Predictions of a model fitted to DFT for possibly hypothetical materials:

[ML-DFT-r2SCAN] CoH₆KZn in P312, no. 149: distance to the next valence band = 0.021 eV
[ML-DFT-r2SCAN] CaMgSeF2 in Pmna: electron density of states mass = 0.60 m_e
[ML-DFT-r2SCAN] Co₂Hf₂In₃ in C2/m, no. 12: states at the Fermi level = 0.433 per eV per atom
[ML-DFT-r2SCAN] BiO₅PSr in P-1, no. 2: elastic constant (C13) = 31 GPa